Source of all values: a machine-learned model estimating the named method's output, not calculations or measurements. Some random noise has been added.

Density functional theory with surrogate r²SCAN puts the work of separation (relaxed separated slabs minus the joined interface, per unit area, with the impurity on its preferred side) for the interface between Sn(100) and PtSi(111) containing a sheet density of 5.3e14 S atoms per cm² (remark: not checked against measurements) at 0.9 J/m2.
Result for Pt(111) on rutile-structured GeO2(110) with an amount of F equivalent to 1/4 ML where the two meet (remark: not checked against measurements), surrogate r²SCAN level, relaxed work of separation (impurity left on the energetically preferred surface): 0.8 J/m2.
[surrogate r²SCAN+rVV10] The relaxed separation work for Cu3Au(111) in contact with Al-terminated Ti2AlN(0001) across an interface containing 2.0 atoms/nm² of B (remark: this method has passed no lab check, and failed one on pairs that react) is 3.1 J/m2.
Surrogate r²SCAN puts the relaxed interfacial work of separation for Au(111) deposited over a sheet density of 1.2e15 Cr atoms per cm² on OsO2(110) (remark: not checked against measurements) at 2.6 J/m2.
According to surrogate r²SCAN+rVV10, the relaxed work of adhesion for Pt(001)/SrF2(111) with B at an areal density of 12.2 nm^-2 between film and substrate (remark: this method failed a lab check: a work of adhesion's change between two substrates) equals about 0.65 J/m2.
